Estimates for ideal, clean interfaces

Q: What does estimated r²SCAN+rVV10 give for a film of tetragonal MoB(001) on cubic ZrRu(111)?
A: The work of separation is 4.56 J/m².

Q: What does estimated r²SCAN+rVV10 give for a film of monoclinic Pt3Si(10-1) on orthorhombic BiNbO4(010) (remark: this method failed a lab check: work of separation)?
A: The work of separation is 1.15 J/m².